Estimated by a model fitted to DFT

Task: estimate the ML-estimated r2SCAN+rVV10 result for the P63/mmc CuS(0001)/I4/mmm La2BiO2(101) interface.
Answer: W_sep 1.6 J/m^2

Task: estimate the ML-estimated r2SCAN+rVV10 result for Pm-3m VRh3(100) on R-3m NaInSe2(10-11) (remark: this method failed a lab check: work of separation).
Answer: W_sep 2.36 J/m^2

Task: estimate the ML-estimated r2SCAN+rVV10 result for the Fm-3m Ir(100)/P42/mnm SnO2(101) interface (remark: this method failed a lab check: work of separation).
Answer: W_sep 2.41 J/m^2

Task: estimate the ML-estimated r2SCAN+rVV10 result for the Pm-3m SrTl(100)/Pnma FeB(110) interface.
Answer: W_sep 1.81 J/m^2

Q: What does ML-estimated r2SCAN+rVV10 give for Sc(0001) on V-ended VB2(0001) (aluminium diboride structure) (remark: this method has passed no lab check, and failed one on pairs that react)?
A: The W_sep is 3.76 J/m^2.

Task: estimate the ML-estimated r2SCAN+rVV10 result for the P-3m1 CaI2(0001)/Fm-3m BaS(100) interface.
Answer: W_sep 0.21 J/m^2

Q: What does ML-estimated r2SCAN+rVV10 give for Al(111) in contact with Y-terminated YB2(0001) (aluminium diboride structure) (remark: this method has passed no lab check, and failed one on pairs that react)?
A: The W_sep is 2.4 J/m^2.

Task: estimate the ML-estimated r2SCAN+rVV10 result for I41md NbAs(001) on Pm-3m FeCo(110).
Answer: W_sep 4.63 J/m^2

Task: estimate the ML-estimated r2SCAN+rVV10 result for the Pm-3m YMg(110)/I-42d CuGaTe2(110) interface (remark: this method failed a lab check: work of separation).
Answer: W_sep 1.75 J/m^2

Q: What does ML-estimated r2SCAN+rVV10 give for Pm-3n Mo3Ga(100) on Pm-3m TbZn(110)?
A: The W_sep is 3.39 J/m^2.

Q: What does ML-estimated r2SCAN+rVV10 give for the Fd-3m Bi2Ir2O7(110)/I4/mmm Na3PaF8(110) interface (remark: this method failed a lab check: work of separation)?
A: The W_sep is 0.64 J/m^2.

Task: estimate the ML-estimated r2SCAN+rVV10 result for K(110) in contact with Al2O3(01−12) (corundum structure) (remark: this method failed a lab check: a work of adhesion's change between two substrates).
Answer: W_sep 0.46 J/m^2